Li3SrMnN3 in R-3
functional: ML-r²SCAN shifted to the HSE06 gap
optical absorption edge at 10 μm⁻¹ (direct transitions only): 2.75 eV

orthorhombic K2S3 (100) covered by hexagonal Sr (0001)
functional: ML-r²SCAN+rVV10 with HSE06 band edges
remark: this method failed a lab check
Schottky barrier Φp: 1.67 eV

Mg2CoB2O6 in P21/c, monoclinic
functional: ML-r²SCAN+U
energy separation to the next valence band of the same spin: 0.006 eV

U3MnN in Cmcm, orthorhombic
functional: ML-r²SCAN
unscreened Drude plasma energy: 2.33 eV